Estimates for ideal, clean interfaces

Q: What does ML-predicted r2SCAN+rVV10 give for Cmcm SrSn(001) on Fm-3m LaTe(100)?
A: The work of separation is 0.9 J/m².